Machine-learning estimates for materials that may not exist (not calculations):

compound & symmetry & case & functional & remark & result \\
\hline
orthorhombic LiTa$_5$Au$_6$ & Immm, orthorhombic & (0 1 0)-oriented surface & ML-r2SCAN & - & workfunction 4.35 eV \\
tetragonal BaMn$_2$Ge$_2$ & I4/mmm, tetragonal & (1 0 1)-oriented surface & ML-r2SCAN & - & meta-GGA (r2SCAN) adsorption energy for *F -1.95 eV \\
Gd$_3$Si$_5$–InGaAs$_2$(110) interface & - & - & ML-r2SCAN & - & interface energy per unit area -0.13 J/m2 \\
monoclinic TiMgF$_5$ & P2$_1$/c, monoclinic & - & ML-r2SCAN+U & - & hole effective mass 30.0 m₀ \\
monoclinic PtP$_2$ & C2/c, monoclinic & Po dopant on a P site & ML-HSE06 & further charges may be stable & transition level ε(+/0) measured from the VBM 1.06 eV \\
hexagonal Co(0001)/GaPO$_4$(0001) interface & - & - & ML-r2SCAN+rVV10 & this method failed a lab check & work of interfacial separation 1.87 J/m2 \\
Y4CS & P2/m & - & ML-r2SCAN & without LO-TO splitting & top zone-centre optical mode 399 cm^-1 \\
triclinic Ag$_4$Zn$_3$Al$_2$ & P-1, triclinic & - & ML-r2SCAN & - & heat of formation -0.02 eV per atom \\
tetragonal NiSc$_2$ & I4/mmm, tetragonal & (0 0 1)-oriented surface & ML-r2SCAN & - & workfunction 3.37 eV \\
tetragonal BeZn$_2$P$_2$ & P4$_2$/nmc, tetragonal & evaluated at temperature T = 300 K & ML-r2SCAN & - & isotopically pure lattice thermal conductivity 3.3 W m⁻¹ K⁻¹ \\
monoclinic CoTe$_{10}$Ru$_4$Pt & Pm, monoclinic & - & ML-r2SCAN+rVV10 & - & estimated E$_{gap}$ 0.00 eV \\
TiHf2RhFe4 & R3m & (0001) surface & ML-r2SCAN & - & E$_{surf}$ 2.39 J/m2 \\
triclinic Ca$_3$MgCuSi$_2$As$_5$ & P-1, triclinic & - & ML-r2SCAN & - & hole effective mass 0.84 m₀ \\
tetragonal TlHBr$_2$ & I4/mcm, tetragonal & - & ML-r2SCAN+rVV10 & - & compression modulus 19.5 GPa \\
As & R-3m & dilute Sc solute & ML-r2SCAN+rVV10 & - & ΔH$_{sol}$ (elemental solute reference) -1.26 eV \\
amorphous Hf–Ta–P–O (13.4 at.% Hf, 9.1 at.% Ta, 7.9 at.% P and 69.5 at.% O) & - & - & ML-r2SCAN & a learned potential made the glass & dielectric constant κ (static) 12.3 \\
monoclinic YbWO$_4$ & C2/c, monoclinic & evaluated at temperature T = 300 K & ML-r2SCAN+U & - & isotopically pure lattice thermal conductivity 4.4 W m⁻¹ K⁻¹ \\
Os(0001) on a Nb$_2$O$_5$(110) substrate & - & - & ML-r2SCAN+rVV10 with HSE06 band edges & - & electron Schottky barrier 1.20 eV \\
triclinic ordered Si$_{0.875}$Ge$_{0.125}$C & P-1, triclinic & - & ML-r2SCAN+rVV10 & - & estimated E$_{gap}$ 2.24 eV \\
Tc$_3$Ag on an a-HfSiO$_4$ substrate & - & - & ML-r2SCAN & a learned potential made the glass; this method failed a lab check & metal gate effective work function 4.18 eV \\
rhombohedral Pd$_2$Al & R-3m, rhombohedral & - & ML-r2SCAN, from the Fermi surface & - & mean free-carrier plasma frequency ω$_{pl}$ 6.32 eV \\
Sc4LaS3 & P63/mmc & - & ML-r2SCAN+rVV10 & - & shear modulus of elasticity 47.5 GPa \\
tetragonal Al$_8$Fe$_2$Ni$_{15}$Mo & P4/m, tetragonal & - & ML-r2SCAN & - & shear modulus of elasticity 79 GPa \\
rhombohedral Sn$_2$LaIr$_9$ & R-3m, rhombohedral & - & ML-r2SCAN & - & bare plasma frequency ω$_{pl}$ 2.83 eV \\
crystalline W$_3$ScN$_4$ on an a-Al$_2$O$_3$ substrate, interfacial oxygen 2 nm⁻² & - & - & ML-r2SCAN & a learned potential made the glass; this method failed a lab check & metal gate effective work function 4.14 eV \\
tetragonal Ba$_3$CoCu$_{14}$SbS$_{16}$ & I-42m, tetragonal & - & ML-r2SCAN & - & estimated E$_{gap}$ 0.00 eV \\
triclinic C$_{28}$H$_{24}$CoN$_{18}$ & P-1, triclinic & - & ML-r2SCAN+rVV10 & - & compression modulus 15.4 GPa \\
HfZr2Ti3In2 & P63/mmc & - & ML-PBEsol & - & electrical resistivity at 300 K 95 micro-ohm cm \\
Cd$_{0.6875}$Zn$_{0.3125}$Se/GaSb interface (substrate: GaSb(001)) & - & - & ML-HSE06+SOC & this method failed a lab check & conduction band discontinuity ΔE$_c$ (positive if higher in the second layer) 0.52 eV \\
orthorhombic Pt$_3$V$_2$S$_8$ & Pbam, orthorhombic & (1 1 0)-oriented surface & ML-r2SCAN+rVV10 & - & ionisation energy 5.64 eV \\
amorphous AsSbTeS (atomic ratio As:Sb:Te:S = 5:10:58:27) & - & - & ML-r2SCAN+D3 & a learned potential made the glass & estimated bandgap energy with band tails omitted 1.00 eV \\
tetragonal BiRhIrO$_6$ & P4$_2$nm, tetragonal & - & ML-HSE06 & - & estimated E$_{gap}$ 0.03 eV \\